1. LaCu<sub>2</sub>Ga<sub>3</sub>(10-11) surface (#191): ML-r2SCAN fluorine adsorption energy calculated with the r²SCAN functional -1.69 eV
2. Mg3Pt6ZnGa2 (P4/mmm), (113) surface: ML-r2SCAN oxygen adsorption energy calculated with the r²SCAN functional 0.18 eV
3. Ti<sub>2</sub>Fe<sub>4</sub>Ni<sub>2</sub>SnSe<sub>12</sub>(010) surface (#12): ML-BEEF-vdW, on RPBE's structures adsorption energy ΔE_H calculated with the BEEF-vdW functional 0.12 eV
4. ZrTiIr(001) surface (#139): ML-RPBE E<sub>ad</sub> of O using RPBE -2.30 eV
5. CaPd<sub>2</sub>(11-23) surface (#194): ML-RPBE E<sub>ad</sub> of O using RPBE -0.36 eV
6. Nd2CrO6 (C2/c), (310) surface: an ML model of the study of adsorption in HSE06 (starting from r2SCAN's structures) energy of hydrogen adsorption with the Heyd–Scuseria–Ernzerhof (HSE06) functional -1.67 eV
7. Mg<sub>2</sub>CdHg<sub>2</sub>Te<sub>5</sub>(1110) surface (#119): ML-r2SCAN fluorine adsorption energy calculated with the r²SCAN functional -0.17 eV
8. AgAuO<sub>2</sub>(01-12) surface (#166): ML-RPBE E<sub>ad</sub> of H using RPBE -0.62 eV
9. Co<sub>2</sub>Ca<sub>3</sub>Te<sub>3</sub>(10-11) surface (#148): ML-RPBE DFT-RPBE CH<sub>3</sub> adsorption energy 0.66 eV
10. Hf2CSe (P63/mmc), (10-12) surface: ML-RPBE E<sub>ad</sub> of Cl using RPBE -2.79 eV
11. Hf<sub>2</sub>Pd(001) surface (#139): ML-RPBE DFT-RPBE CO adsorption energy -1.92 eV
12. CaMoO<sub>4</sub> (calcium molybdate) (#63), (011) surface plane: an ML model of the study of adsorption in HSE06+D4 (starting from r2SCAN's structures) adsorption energy E<sub>ads</sub> of NH<sub>3</sub> calculated using HSE06 with the D4 dispersion correction -1.11 eV